Estimates for ideal, clean interfaces

With ML-predicted r2SCAN+rVV10, we obtain for tetragonal SrGa$_4$(103) grown on orthorhombic Rh$_2$O$_3$(010) (remark: this method failed a lab check: work of separation) an interfacial work of separation of 2.56 J m⁻². With ML-predicted r2SCAN+rVV10, we obtain for cubic PdCu$_3$(110) grown on pyrite-type PdSb$_2$(110) an interfacial work of separation of 3.01 J m⁻². With ML-predicted r2SCAN+rVV10, we obtain for cubic HfN(100) grown on cubic HfRu(110) an interfacial work of separation of 3.29 J m⁻². With ML-predicted r2SCAN+rVV10, we obtain for Au(001) on RuO2(100) (rutile structure) (remark: this method has passed no lab check, and failed one on pairs that react) an interfacial work of separation of 1.01 J m⁻².